These calculated values have been blurred a little, so none is exact.

For reference, the approximate HSE binding energy (positive if they attract) (between neutral defects) for substitutional O on the P site neighboring a P vacancy defect in GaP (remark: the host may rearrange around O_P–v_P(0); O_P–v_P can rearrange into a lower defect; v_P can rearrange into a lower defect) is 1.44 eV.
In the approximate HSE description of Zr on La's site next to a vacancy of O in hexagonal La2O3 (P-3m1) (remark: a level of Zr_La(0) may be missing), the binding energy (positive if they attract) (between neutral defects) is about -0.28 eV.
The approximate HSE number for the binding energy (positive if they attract) (between neutral defects) of Se on As's site next to Sn on Ga's site in zinc-blende GaAs (F-43m) is 0.76 eV.
The approximate HSE result for the binding energy (positive if they attract) (between neutral defects) of substitutional Ga on the Si site neighboring substitutional P on the Si site in α-quartz SiO2 (P3_221) is about 6.49 eV.
The binding energy (positive if they attract) (between neutral defects) that approximate HSE assigns to substitutional B on the Ge site neighboring H at an interstitial site in zinc-blende Si0.5Ge0.5 (chemically ordered alloy) is 1.87 eV.
Entry for substitutional Se neighboring substitutional Zn in Si: approximate HSE binding energy (positive if they attract) (between neutral defects) = 2.94 eV.
